Within ML-r2SCAN+rVV10, ScTeCl (space group P4/nmm, No. 129) (for T = 300 K) is found to have a c-axis lattice thermal conductivity of 1.20 W/m-K.
Within ML-r²SCAN, MoW3Te4Se4 (space group P-6m2, No. 187) is found to have a ΘCW of -5 K.